A fitted model's guesses for real and hypothetical materials.

## YbIn2Se4 (Cccm)
ML-DFT-HSE06 results
estimated VBM–CBM gap: 1.42 eV

## LiSrGdS3 (C2/m)
ML-DFT-HSE06 results
estimated VBM–CBM gap: 2.56 eV

## Ac2CoPuO8 (P-1)
ML-DFT-HSE06 results
estimated VBM–CBM gap: 2.25 eV

## Ba6Te2Se3S (C2/m)
ML-DFT-HSE06 results
estimated VBM–CBM gap: 2.44 eV

## Tl6SbO8 (R-3m)
ML-DFT-HSE06 results
estimated VBM–CBM gap: 1.54 eV

## MgSc2MnS5 (P-1)
ML-DFT-HSE06 results
estimated VBM–CBM gap: 2.33 eV

## BaYGaHfO6 (Cc)
ML-DFT-HSE06 results
estimated VBM–CBM gap: 5.77 eV

## La4GeP2Se (P4/mmm)
ML-DFT-HSE06 results
estimated VBM–CBM gap: 0.00 eV

## Ca9La3Y11O30 (Ia-3)
ML-DFT-HSE06 results
estimated VBM–CBM gap: 5.04 eV

## InAs3O6 (P-1)
ML-DFT-HSE06 results
estimated VBM–CBM gap: 4.31 eV

## Rb2Ag2TiSe4 (C222)
ML-DFT-HSE06 results
estimated VBM–CBM gap: 2.22 eV

## YAgZnAs2 (P2/m)
ML-DFT-HSE06 results
estimated VBM–CBM gap: 0.67 eV